At the ML-r2SCAN+rVV10 level, the (211) surface of AgZnPSe4 (I-4) shows a γ_surf of 0.4 J/m².
At the ML-r2SCAN+rVV10 with HSE06 band edges level, the Br_O defect in antiperovskite K3OI (remark: further charges may be stable) shows a (+/0) donor level above the valence band of 2.3 eV.
According to ML-r2SCAN+rVV10 with HSE06 band edges, L12 HfIr3(110) on top of cubic AlAs(110), fit 2 (remark: this method failed a lab check) has an electron injection barrier of 0.9 eV.
According to an ML model of the study of a defect (r2SCAN, against HSE06's band edges), the H_i defect in monoclinic HfTh3O8 (P21/c) (remark: further charges may be stable) has a defect formation energy at mid-gap under the most favorable growth conditions of 1.1 eV.
According to ML-DFT-HSE06, the Cl_O defect in rhombohedral MgGeO3 (R-3) (remark: further charges may be stable) has a (0/-) acceptor level above the valence band of 5.4 eV.
According to ML-DFT-r2SCAN, the (112) surface of LiZrC2Pd2Sn2 (P4mm) has a γ_surf of 0.9 J/m².
At the ML-HSE06 on a learned potential's paths level, Cd migration by the vacancy mechanism in Cd4Ga2Se3S5 (P1) (charge: 2, path: the easiest) shows a migration barrier of 0.8 eV.
At the ML-r2SCAN+rVV10 level, amorphous lanthanum aluminum oxynitride (Al/(La+Al) = 0.44, N/(N+O) = 0.86) (remark: a learned potential made the glass) shows a volumetric mass density of 5.3 g/cm³.
At the ML-DFT-r2SCAN level, La3RuSn2 (Pnma) shows a shear modulus μ of 22 GPa.
According to ML-r2SCAN+rVV10, the (001) surface of Pd4AsBi4 (C2/m) has a γ_surf of 0.6 J/m².
At the ML-r2SCAN with hybrid band edges level, amorphous Ga2Zr2O7 on Si3Ge (remark: a learned potential made the glass; this method failed a lab check) shows an electron injection barrier of 1.0 eV.
According to ML-DFT-r2SCAN, NbGa3B2 (Pmm2) has a predicted bandgap of 0.0 eV.